The (110) facet of ZrVPO7 [C2/m, #12] was studied in an ML model of the study of adsorption in HSE06+D4 (starting from r2SCAN's structures), where its energy of adsorption of CO from the D4-corrected HSE06 hybrid functional equals -0.5 eV.
the P6_3/mmc BaAgP (10-10)/Fd-3m Ge (100) heterojunction was studied in ML-r2SCAN+rVV10 with HSE06 band edges, where its valence band offset Ev(BaAgP) − Ev(Ge) equals -0.2 eV.
Within ML-PBEsol, Ca7Y6InSi9 [Fmm2, #42] is found to have a B0 of 59 GPa.
Ta3Bi3O13 [P2/m, #10] was studied in ML-r2SCAN, where its shear modulus μ equals 65 GPa.
Within ML-r2SCAN, CdInPSe [Pmn2_1, #31] (for T = 300 K) is found to have an isotopically pure lattice thermal conductivity of 9 W m⁻¹ K⁻¹.
Within ML-r2SCAN, LaMn2Si2 [I4/mmm, #139] is found to have a plasma frequency ωp of 2.0 eV.
CdSn2I6 [P1, #1] was studied in ML-r2SCAN+rVV10, where its effective mass of electrons equals 0.6 m0.
Within ML-r2SCAN+rVV10, Mg3In4Se9 [C2, #5] is found to have an estimated bandgap of 1.7 eV.
Within ML-r2SCAN+rVV10 with HSE06 band edges, the Nb (110)–ZrSe2 monolayer interface (remark: this method failed a lab check) is found to have a Schottky barrier Φn of 0.3 eV.
An isolated Zn impurity in face-centered cubic gold was studied in ML-r2SCAN, where its solution energy referenced to the solute's elemental chemical potential equals -0.5 eV.
CaLaRu2Ge4 [Pm, #6] was studied in ML-r2SCAN, where its B0 equals 101 GPa.
Within ML-r2SCAN, the interface between crystalline TaAlC2 and a-HfO2 (remark: a learned potential made the glass) is found to have an ideal work of separation with unrelaxed surfaces of 2.1 J m-2.
Ba5Ge2N6 [P2_12_12_1, #19] was studied in ML-r2SCAN, where its effective mass of electrons equals 0.5 m0.
amorphous Al38Si33Sc24La5 oxynitride with 11% N was studied in an ML model of a learned potential, where its density equals 3.2 g cm⁻³.
amorphous 42.5SnO2–42.5ZnO–14.9In2O3 (mol%) was studied in ML-r2SCAN+rVV10 (remark: a learned potential made the glass), where its energy of formation equals -1.7 eV/atom.
Within ML-r2SCAN, the 4H-SiC (0001)–ReO3 interface is found to have a γ_int of -3.3 J m-2.
A Zr atom occupying a Sc lattice site (Zr_Sc) in BiScO3 (bismuth scandate) [C2/c, #15] was studied in ML-r2SCAN with HSE06 band edges (remark: further charges may be stable), where its E(0/+) - E_VBM equals 3.4 eV.
Within ML-r2SCAN+rVV10, Ca2IrH5 [I4mm, #107] is found to have a lattice contribution to the thermal conductivity at 300 K (directional average, single isotope per element, r2SCAN + BTE) of 5 W m⁻¹ K⁻¹.
Within ML-r2SCAN, CrNiC [Pmm2] is found to have a shear modulus μ of 105 GPa.
Within ML-HSE06, B4InGa3N8 [P3_121, #152] (remark: without LO-TO splitting) is found to have a highest Γ-point phonon frequency of 1224 cm^-1.
the SrZrO3/Ba0.5Pb0.5ZrO3 heterojunction on a (001) YInO3 substrate was studied in an ML model of a dielectric-dependent hybrid+SOC (remark: this method failed a lab check), where its valence band offset Ev(SrZrO3) − Ev(Ba0.5Pb0.5ZrO3) equals -1.1 eV.
Ti vacancy diffusion in Ba4CaTiNb2O12 [Fd-3m, #227] (ion charge: 2, path: the easiest) was studied in ML-HSE06 on a learned potential's paths, where its migration barrier equals 3.1 eV.
Im-3m Cr(100) on Fddd SrN6(001) was studied in ML-r2SCAN+rVV10 (remark: this method failed a lab check), where its work per unit area to separate the interface into two free surfaces equals 2.2 J m-2.
Within ML-HSE06, the (11-20) surface of LaZnGa2AlP4O [P63mc] (from the bulk band edges) is found to have an E_vac − E_VBM of 5.2 eV.